Values estimated by a neural network (not first-principles results).

Q: What does ML-r²SCAN+rVV10 give for glassy In21.3Si10.6Zn7.5O60.6 (remark: a learned potential made the glass)?
A: The density is 5.44 g cm⁻³.

Q: What does ML-r²SCAN+rVV10 give for amorphous Si71Ga29 oxynitride with 63% N (remark: a learned potential made the glass)?
A: The density is 3.44 g cm⁻³.

Q: What does ML-r²SCAN+rVV10 give for glassy Zn14.3Hf11.5Ga9.9Sn4O60.2 (remark: a learned potential made the glass)?
A: The density is 6.94 g cm⁻³.

Q: What does ML-r²SCAN+rVV10 give for glassy Y21.9Nb13.4O61.5N3.2 (remark: a learned potential made the glass)?
A: The density is 5.17 g cm⁻³.

Task: estimate the ML-r²SCAN+rVV10 result for amorphous Sn11S89 (remark: a learned potential made the glass).
Answer: density 2.55 g cm⁻³

Task: estimate the ML-r²SCAN+rVV10 result for glassy B36.6Si5.5O42.3N15.7 (remark: a learned potential made the glass).
Answer: density 2.05 g cm⁻³

Task: estimate the ML-r²SCAN+rVV10 result for amorphous In8S73Te19 (remark: a learned potential made the glass).
Answer: density 3.39 g cm⁻³

Q: What does ML-r²SCAN+rVV10 give for amorphous Zr41Sc36Se23 (remark: a learned potential made the glass)?
A: The density is 5.15 g cm⁻³.